Surrogate-model predictions

monoclinic HfO2, interstitial Cu atom paired with K at an interstitial site at nearest-neighbour distance / ML-HSE06 / binding energy, neutral complex from neutral partners: 1.47 eV
zinc-blende SiGe [F-43m], single S atom replacing Si directly beside one Nb atom in place of a host Si atom, an ordered alloy / estimated HSE06 / fixed-charge binding energy (q = +2): 0.18 eV
beta-SiC, Mg on C's site next to interstitial Cl / ML-HSE06 / energy released by the reaction Mg_C(-2) + Cl_i(+1) → Mg_C–Cl_i(-1): 2.07 eV
Si-I, Pt on Si's site next to interstitial N / surrogate HSE06 (remark: shallow levels aren't counted) / +1/0 level, VBM-referenced: 0.34 eV